Machine-learning estimates, not calculations

When the Ir(111)/ScPO4(100) (zircon type) interface is calculated with estimated r2SCAN+rVV10 (remark: this method failed a lab check: a work of adhesion's change between two substrates), the ideal work of separation is 0.66 J/m².
We ran estimated r2SCAN+rVV10 on a film of Cmcm TiSi2(010) on I-42d CuGaS2(103) (remark: this method failed a lab check: work of separation) and found that its ideal work of separation is 1.91 J/m².
We ran estimated r2SCAN+rVV10 on Fd-3m ScNi2(100) on Pm-3m ScPt3(111) and found that its ideal work of separation is 3.96 J/m².
We ran estimated r2SCAN+rVV10 on a film of C2/m Ga2O3(100) on F-43m TiCoSb(100) and found that its ideal work of separation is 0.97 J/m².